We used a machine-learned model to estimate what the named method would give for every value below; these are not calculations or measurements. Some random noise has been added.

The ML-predicted r²SCAN+rVV10 value of the interfacial work of separation (both surfaces relaxed, impurity retained by the one that binds it more strongly) for the Fe (110)-on-Hf-ended SrHfO3 (010) (orthorhombic perovskite structure) interface carrying 6.8 S atoms per square nanometre (remark: this method failed a lab check: a work of adhesion's change between two substrates) is about 0.6 J m⁻².
For the V (110)/Zr-ended Zr2SnC (0001) (211 MAX structure) stack with 0.62 ML of H between the layers (remark: this method has passed no lab check, and failed one on pairs that react), the ML-predicted r²SCAN+rVV10 relaxed separation energy per unit area is about 3.02 J m⁻².
If ML-predicted r²SCAN+rVV10 is used for BaWO4 (001) (scheelite structure) covered first with Si at a dose of 3.2e14 cm^-2 and then with In (101) (remark: this method failed a lab check: a work of adhesion's change between two substrates), the resulting film-substrate work of separation (including relaxation, with the impurity remaining on the surface where it is more stable) is 0.2 J m⁻².
Method: ML-predicted r²SCAN+rVV10; property: relaxed adhesion energy (work per area to split the interface, minimized over which surface keeps the impurity); structure: a film of Cu (111) on Ga2O3 (010) (β-gallia structure) with 1.1e15 atoms/cm² of C at the interface (remark: this method failed a lab check: a work of adhesion's change between two substrates); value: 1.1 J m⁻².
When the Ir (111)/VN (001) (rock salt structure) boundary decorated with C at 4.3 atoms per nm² (remark: this method has passed no lab check, and failed one on pairs that react) is treated with ML-predicted r²SCAN+rVV10, the relaxed separation energy per unit area is about 1.9 J m⁻².
According to ML-predicted r²SCAN, the relaxed separation work for the Sb (0001)/C-ended W2C (110) (ζ-Fe2N structure) interface after the addition of an amount of O equivalent to 1/2 ML (remark: not checked against measurements) equals 0.5 J m⁻².
